glassy nickel-cobalt-boron (61 at.% Ni, 13 at.% Co and 26 at.% B); ML-r2SCAN (remark: a learned potential made the glass; the modulus is about 15% above a fully relaxed glass's); Young's modulus E: 150 GPa
germanium-silicon-tellurium-selenium glass (25 at.% Ge, 19 at.% Si, 38 at.% Te and 18 at.% Se); ML-r²SCAN+rVV10 (remark: a learned potential made the glass); Young's modulus E: 23.1 GPa
Hf35.5Lu3.5O30.5N30.5 glass; ML-r²SCAN+rVV10 (remark: a learned potential made the glass); Young's modulus E: 162 GPa
Si22.8B7.7P2.8Li1.8O65 glass; ML-r²SCAN+rVV10 (remark: a learned potential made the glass); Young's modulus E: 53 GPa
Si24.4Al5.6Y4.5B3O49.9N12.5 glass; ML-r²SCAN+rVV10 (remark: a learned potential made the glass); Young's modulus E: 100 GPa
amorphous W68P32; ML-r2SCAN (remark: a learned potential made the glass; the modulus is about 15% above a fully relaxed glass's); Young's modulus E: 220 GPa
amorphous K44Si35P21 oxide; ML-r²SCAN+rVV10 (remark: a learned potential made the glass); Young's modulus E: 30.5 GPa
amorphous Fe69B11Zr20; ML-r2SCAN (remark: a learned potential made the glass; the modulus is about 15% above a fully relaxed glass's); Young's modulus E: 125 GPa
gallium-zirconium-tellurium glass (36 at.% Ga, 5 at.% Zr and 59 at.% Te); ML-r²SCAN+rVV10 (remark: a learned potential made the glass); Young's modulus E: 30.6 GPa
Si31.7Ti6.2Ca3.3O18.2N40.6 glass; ML-r²SCAN+rVV10 (remark: a learned potential made the glass); Young's modulus E: 170 GPa
amorphous Si61B19Y12Co8 oxide; ML-r²SCAN+rVV10 (remark: a learned potential made the glass); Young's modulus E: 60 GPa
indium-arsenic-tellurium-selenium glass (26 at.% In, 21 at.% As, 32 at.% Te and 21 at.% Se); ML-r²SCAN+rVV10 (remark: a learned potential made the glass); Young's modulus E: 25.8 GPa
Sn21.6Ba12.9Ca4.7O60.8 glass; ML-r²SCAN+rVV10 (remark: a learned potential made the glass); Young's modulus E: 71 GPa
amorphous Nb85Bi15 oxide; ML-r²SCAN+rVV10 (remark: a learned potential made the glass); Young's modulus E: 63 GPa
Zr21.1Hf9Sc4.5O62.1N3.3 glass; ML-r²SCAN+rVV10 (remark: a learned potential made the glass); Young's modulus E: 144 GPa
silicon-antimony-selenium glass (17 at.% Si, 14 at.% Sb and 69 at.% Se); ML-r²SCAN+rVV10 (remark: a learned potential made the glass); Young's modulus E: 14.2 GPa
cobalt-germanium-selenium-sulfur glass (28 at.% Co, 19 at.% Ge, 48 at.% Se and 5 at.% S); ML-r²SCAN+rVV10 (remark: a learned potential made the glass); Young's modulus E: 35.8 GPa
Ti28.1Pb7.9O64 glass; ML-r²SCAN+rVV10 (remark: a learned potential made the glass); Young's modulus E: 87 GPa
Hf29.7Ti2.3Si1.3O66.7 glass; ML-r²SCAN+rVV10 (remark: a learned potential made the glass); Young's modulus E: 145 GPa
Zn35Zr6.5Mg5.1O53.3 glass; ML-r²SCAN+rVV10 (remark: a learned potential made the glass); Young's modulus E: 99 GPa
amorphous Co66Mg32Fe2; ML-r2SCAN (remark: a learned potential made the glass; the modulus is about 15% above a fully relaxed glass's); Young's modulus E: 99 GPa
phosphorus-nitrogen glass (77 at.% P and 23 at.% N, mass density 2.833 g cm⁻³); ML-r²SCAN+rVV10 (remark: a learned potential made the glass); Young's modulus E: 145 GPa
amorphous La76Sn17Ag7 oxide; ML-r²SCAN+rVV10 (remark: a learned potential made the glass); Young's modulus E: 81 GPa
germanium-silicon-selenium glass (7 at.% Ge, 24 at.% Si and 69 at.% Se); ML-r²SCAN+rVV10 (remark: a learned potential made the glass); Young's modulus E: 12.1 GPa
germanium-antimony-selenium glass (33 at.% Ge, 22 at.% Sb and 45 at.% Se); ML-r²SCAN+rVV10 (remark: a learned potential made the glass); Young's modulus E: 28.0 GPa
Si29.8Zn5.3O64.9 glass; ML-r²SCAN+rVV10 (remark: a learned potential made the glass); Young's modulus E: 62 GPa
glassy calcium-nickel-germanium (46 at.% Ca, 14 at.% Ni and 40 at.% Ge); ML-r2SCAN (remark: a learned potential made the glass; the modulus is about 15% above a fully relaxed glass's); Young's modulus E: 45.2 GPa
amorphous Ti47La28Nb25; ML-r2SCAN (remark: a learned potential made the glass; the modulus is about 15% above a fully relaxed glass's); Young's modulus E: 47.5 GPa
La21.4Mg8.9Ti6.9Y3.2O59.6 glass; ML-r²SCAN+rVV10 (remark: a learned potential made the glass); Young's modulus E: 94 GPa
Si28.3Ti12.1O16.7N42.9 glass; ML-r²SCAN+rVV10 (remark: a learned potential made the glass); Young's modulus E: 177 GPa
glassy nickel-calcium-boron (46 at.% Ni, 21 at.% Ca and 33 at.% B, mass density 2.112 g cm⁻³); ML-r²SCAN+rVV10 (remark: a learned potential made the glass); Young's modulus E: 96 GPa
germanium-silicon-selenium glass (29 at.% Ge, 10 at.% Si and 61 at.% Se); ML-r²SCAN+rVV10 (remark: a learned potential made the glass); Young's modulus E: 19.2 GPa